Crystal  Functional  Remark  Valence offset (film less substrate) [eV]
Fm-3m KF(100) on P21/m HfSe3(10-1)  ML-r²SCAN+rVV10 with HSE06 band edges  -  -3.8
monoclinic Bi2In4S9(001) on top of orthorhombic Bi2TeO6(010)  ML-r²SCAN+rVV10 with HSE06 band edges  -  1.3
P-3m1 Li2CeP2(0001) on F-43m AlAs(110)  ML-r²SCAN+rVV10 with HSE06 band edges  -  0.0
tetragonal NiSi3P4(102) on top of tetragonal Rb2HgO2(001), coincidence cell 2  ML-r²SCAN+rVV10 with HSE06 band edges  -  0.2
tetragonal ZnSnP2(110) on top of cubic ScPtSb(110)  ML-r²SCAN+rVV10 with HSE06 band edges  -  -1.0
P4/nmm LaOF(100) on F-43m YNiSb(110)  ML-r²SCAN+rVV10 with HSE06 band edges  -  -4.2
rhombohedral InSe(0001) on top of tetragonal CuInSe2(101)  ML-r²SCAN+rVV10 with HSE06 band edges  -  -0.1
orthorhombic MgTi2O5(110) on top of CaZn2Sb2(0001) [P-3m1]  ML-r²SCAN+rVV10 with HSE06 band edges  -  -4.0
cubic Ar(111) on top of orthorhombic PtF4(010), coincidence cell 2  ML-r²SCAN+rVV10 with HSE06 band edges  -  -1.0
orthorhombic Zn2SnO4(001) [spinel (100)] on top of half-Heusler LiAlGe(110)  ML-r²SCAN+rVV10 with HSE06 band edges  -  -3.0
tetragonal ZnF2(110) on top of cubic MgS(100)  ML-r²SCAN+rVV10 with HSE06 band edges  -  -3.5
zinc-blende AlSb(110) on top of rhombohedral NaLuS2(0001)  ML-r²SCAN+rVV10 with HSE06 band edges  -  -0.6
cubic In2O3(110) on top of α-Mg3Sb2(10-11)  ML-r²SCAN+rVV10 with HSE06 band edges  -  -3.2
orthorhombic Sb2Se3(101) on top of tetragonal ThOSe(001)  ML-r²SCAN+rVV10 with HSE06 band edges  -  0.1
Cc Ga2Se3(010) on Fm-3m Li2O(111)  ML-r²SCAN+rVV10 with HSE06 band edges  -  1.0
rock-salt NiO(100) on top of rhombohedral KSmS2(0001)  ML-r²SCAN+rVV10 with HSE06 band edges  4f levels left out  -2.5